formula & space group & functional & result \\
\hline
Zr3CrInFeAg & #63 & ML-DFT-r2SCAN & intraband plasma frequency 2.5 eV \\
LaCo2Sn & Pmma & ML-DFT-r2SCAN & intraband plasma frequency 2.8 eV \\
HfScNbPt & Pbcn & ML-DFT-r2SCAN & intraband plasma frequency 3.3 eV \\
Ba2SrAs & Cccm & ML-r²SCAN+rVV10 & intraband plasma frequency 1.1 eV \\
Hf3Mo2Zn & Cmmm & ML-DFT-r2SCAN & intraband plasma frequency 4.3 eV \\
TiPt3Sb5 & #1 & ML-r²SCAN+rVV10 & intraband plasma frequency 2.2 eV \\
NbMoIr4Pt2 & #148 & ML-DFT-r2SCAN & intraband plasma frequency 3.9 eV \\
Y3CCl3 & #214 & ML-DFT-r2SCAN & intraband plasma frequency 1.9 eV \\
SnScAlIr3 & #99 & ML-DFT-r2SCAN & ħω_p (r²SCAN) 4.6 eV \\
AuAgCo2Al & #119 & ML-DFT-r2SCAN & intraband plasma frequency 5.1 eV \\
La2CoRhAl4 & #38 & ML-DFT-r2SCAN & intraband plasma frequency 3.1 eV \\
Hf2GaPt9Rh & #160 & ML-DFT-r2SCAN & intraband plasma frequency 3.0 eV \\
CeGeP4Pd9N3 & #12 & ML-DFT-r2SCAN & intraband plasma frequency 2.6 eV \\
Ti24VFe4Pd3 & #12 & ML-DFT-r2SCAN & intraband plasma frequency 1.8 eV \\
ScWSi & #62 & ML-r²SCAN, from the Fermi surface & mean plasma frequency 3.1 eV \\
Zr3ZnIn2Ni3Pd3 & #38 & ML-DFT-r2SCAN & intraband plasma frequency 3.1 eV \\